Machine-learning estimates, not calculations

According to ML-predicted r2SCAN, Cd-site Be with an adjacent Cd vacancy in the -2 charge state in CdTe (zinc-blende) has an activation energy for migration of 1.66 eV.

According to ML-HSE06, the H interstitial paired with Li substituting for Ti at nearest-neighbour distance in tetragonal SrTiO3 has a binding energy at E_F = mid-gap of 0.4 eV.

At the surrogate HSE06 level, a nearest-neighbor pair of interstitial H and Cl on the O site in hafnon (HfSiO4) shows a binding energy of the complex formed via Cl_O(-1) + H_i(-1) → Cl_O–H_i(-2) of 0.04 eV.

According to ML-HSE06, substitutional Zr on the O site with an empty Hf lattice site as its nearest neighbour in HfZrO4 (Pc) (an ordered alloy) has a pair binding energy (Zr_O(0) + v_Hf(-4) → Zr_O–v_Hf(-4)) of 1.94 eV.

At the ML-estimated HSE06 level, Ag(i) with charge +2 in C (Fd-3m) (diamond-cubic) shows a migration barrier of 1.08 eV.

At the surrogate HSE06 level, a H atom at an interstitial site beside Mn replacing a La atom in hexagonal La2O3 (P-3m1) (remark: shallow levels aren't counted) shows a +1/0 ionization level above the VBM of 2.36 eV.

According to ML-predicted HSE06, Pt at a site normally held by C immediately neighbouring one Ge atom in place of a host Si atom in 4H-SiC (P63mc) has a binding energy (positive if they attract) (between neutral defects) of 0.18 eV.

According to surrogate HSE06, the C_In-Sr_In complex in bixbyite In2O3 (remark: shallow levels aren't counted) has a thermodynamic +2/+1 level above the valence band of 0.27 eV.